formula; space group; system; functional; remark; result
SrCuTiS₃; #63; point defect Fᵢ; an ML model of the study of a defect (r2SCAN+rVV10, against HSE06's band edges); further charges may be stable; E_f(defect) at E_F = (E_V + E_C)/2 for the most favorable chemical potentials 1.6 eV
GeSe; Pnma; Te on Se's site, in the growth that favours it most; ML-r2SCAN+rVV10 with HSE06 band edges; further charges may be stable; defect formation energy with E_F halfway between the VBM and CBM 0.2 eV
MgCd₂S₃; #44; point defect As_S; an ML model of the study of a defect (r2SCAN, against HSE06's band edges, with one trapped carrier's self-interaction removed); further charges may be stable; E_f(defect) at E_F = (E_V + E_C)/2 for the most favorable chemical potentials 1.4 eV
Ba₃Al₂N₄; #52; point defect Hᵢ; an ML model of the study of a defect (r2SCAN+rVV10, against HSE06's band edges); further charges may be stable; E_f(defect) at E_F = (E_V + E_C)/2 for the most favorable chemical potentials 0.5 eV